crystal  symmetry  system  method  ionization potential [eV]
KAuS2 (110)  No. 15  from the bulk band edges  ML-HSE  4.5